Machine-learning estimates, not calculations

3C-SiC in F-43m, scandium hopping between interstitial positions, +1 charge state by ML-predicted HSE06 hybrid DFT → migration barrier 1.94 eV
ordered ferroelectric HfZrO₄ in Pc, manganese hopping between interstitial positions, +1 charge state by surrogate r2SCAN meta-GGA → migration barrier 1.67 eV
garnet Y₃Al₅O₁₂ in Ia-3d, hafnium hopping between interstitial positions, +4 charge state by ML-HSE06 hybrid DFT → migration barrier 1.66 eV
bixbyite In₂O₃ in Ia-3, carbon–vacancy pair moving on the oxygen sublattice, neutral by ML-r2SCAN meta-GGA → migration barrier 1.96 eV
HfO2 in P21/c, Ru migration by the interstitial mechanism, monoclinic, charge 0 by ML-r2SCAN meta-GGA → migration barrier 2.6 eV
bixbyite Sc₂O₃ in Ia-3, chlorine–vacancy pair moving on the oxygen sublattice, +1 charge state by estimated r2SCAN meta-GGA → migration barrier 3 eV
corundum Al₂O₃ in R-3c, tantalum hopping between interstitial positions, +3 charge state by surrogate HSE06 hybrid DFT → migration barrier 3.42 eV
diamond-cubic C in Fd-3m, titanium hopping between interstitial positions, +4 charge state by estimated r2SCAN meta-GGA → migration barrier 2.29 eV